Machine-learning estimates, not calculations

Task: estimate the ML-estimated r2SCAN result for mobile interstitial Bi in the +3 charge state in α-Al2O3.
Answer: migration enthalpy 2.86 eV